Rough figures, taken from calculations and perturbed at random

{"formula": "cubic InP", "sg": "F-43m", "case": "Zn substituting for In and a single Mg atom replacing In side by side", "xc": "approximate HSE06", "transition level above valence band (0/-2) [eV]": 0.31}
{"formula": "HfO2", "sg": "Pca21", "case": "F_O-O_i complex", "xc": "approximate HSE06", "remark": "the host may rearrange around F_O–O_i(-3)", "binding energy with the Fermi level at the conduction band's bottom [eV]": 0.91}
{"formula": "4H-SiC", "case": "single H interstitial directly beside B at a site normally held by Si", "xc": "approximate HSE06", "remark": "at or just beyond a band edge in HSE06", "(-1/-2) level measured from the valence band maximum [eV]": 3.42}
{"formula": "β-Ga2O3", "case": "germanium atom occupying a gallium site next to a hydrogen interstitial", "xc": "approximate HSE06", "binding energy with pair and constituents neutral [eV]": 0.39}
{"formula": "α-Al2O3", "sg": "R-3c", "case": "first-neighbour pair formed by the Ti_Al substitutional defect and an interstitial H atom", "xc": "approximate HSE06", "association energy for Ti_Al(-1) + H_i(-1) → Ti_Al–H_i(-2) [eV]": 0.56}